Ba1 La2 O4 in P3m1, #156, substitutional F impurity at the O site (F_O) | ML-r2SCAN with HSE06 band edges (remark: further charges may be stable) | (+1/0) thermodynamic transition level above the valence band edge 4.4 eV
As1 Ge1 in F-43m, #216, As vacancy (V_As) | ML-HSE06 (remark: further charges may be stable) | (+1/0) thermodynamic transition level above the valence band edge 0.2 eV
Zn2InAlS5 in P31m, In on Al's site | ML-r2SCAN+rVV10 with HSE06 band edges (remark: further charges may be stable) | (+1/0) thermodynamic transition level above the valence band edge 0.0 eV
Si2ON2 in Cmc21, Si vacancy | ML-r2SCAN with HSE06 band edges (remark: further charges may be stable) | (+1/0) thermodynamic transition level above the valence band edge 1.3 eV
Ga1 La2 N3 in C2/c, #15, substitutional Zr impurity at the La site (Zr_La) | ML-r2SCAN with HSE06 band edges (remark: further charges may be stable) | (+1/0) thermodynamic transition level above the valence band edge 2.5 eV
Au2 O10 Se3 in Cmc2_1, #36, substitutional Br impurity at the O site (Br_O) | ML-r2SCAN+rVV10 with HSE06 band edges (remark: further charges may be stable) | (+1/0) thermodynamic transition level above the valence band edge 2.1 eV
S1 Sn1 in Pnma, #62, substitutional F impurity at the S site (F_S) | ML-HSE06 (remark: further charges may be stable) | (+1/0) thermodynamic transition level above the valence band edge 1.2 eV
luzonite-type InGa3N4, H interstitial (H_i) | ML-DD-RSH-CAM (remark: further charges may be stable) | (+1/0) thermodynamic transition level above the valence band edge 2.4 eV
Ba1 O3 Te1 in C222_1, #20, Te vacancy (V_Te) | ML-r2SCAN with HSE06 band edges (remark: further charges may be stable) | (+1/0) thermodynamic transition level above the valence band edge 1.4 eV
PrAg3Te3 in R-3, Ag vacancy | ML-HSE06 (remark: further charges may be stable; 4f levels left out) | (+1/0) thermodynamic transition level above the valence band edge 0.0 eV
Sr6ZrO8 in Fm-3m, La on Sr's site | ML-r2SCAN with HSE06 band edges (remark: further charges may be stable) | (+1/0) thermodynamic transition level above the valence band edge 5.0 eV
Al1 Cu1 Ge1 Se4 in I-4, #82, Se vacancy (V_Se) | ML-r2SCAN with HSE06 band edges (remark: further charges may be stable) | (+1/0) thermodynamic transition level above the valence band edge 0.3 eV